ML-HSE06 gives CdTe3Zn2 (No. 136) an estimated VBM–CBM gap of 2.04 eV.